Estimated by a model fitted to DFT

* CoSn (0001)/SrPd5 (10-10): estimated r2SCAN+rVV10 work of separation W_sep 3.4 J/m2
* Pnma LaBO3(100) on C2/m Gd3BiO3(20-1): estimated r2SCAN+rVV10 work of separation W_sep 1.5 J/m2
* Zr (10-11)/Ti2AlN (0001): estimated r2SCAN+rVV10 work of separation W_sep 3.9 J/m2
* TaB2 (10-12)/PrMg (100): estimated r2SCAN+rVV10 work of separation W_sep 3.3 J/m2
* LaSb (100)/AlB2 (10-12): estimated r2SCAN+rVV10 work of separation W_sep 1.5 J/m2
* PbBr2 (100)/Ge (110): estimated r2SCAN+rVV10 work of separation W_sep 0.5 J/m2
* NbAs2 (20-1)/PdHg (110): estimated r2SCAN+rVV10 work of separation W_sep 1.8 J/m2
* Mo (110)/TaN-terminated tungsten carbide-structured TaN (10−11): estimated r2SCAN+rVV10 (remark: this method has passed no lab check, and failed one on pairs that react) work of separation W_sep 4.4 J/m2
* LaPb3 (110)/Ta3B2 (100): estimated r2SCAN+rVV10 work of separation W_sep 2.3 J/m2
* hexagonal CdSe (10-10)/BeO (10-10): estimated r2SCAN+rVV10 work of separation W_sep 0.4 J/m2
* P63/mmc C(0001) on P-6m2 WN(10-10): estimated r2SCAN+rVV10 work of separation W_sep 0.7 J/m2
* HoMg (110)/tetragonal ZrO2 (101): estimated r2SCAN+rVV10 (remark: this method failed a lab check: work of separation) work of separation W_sep 1.7 J/m2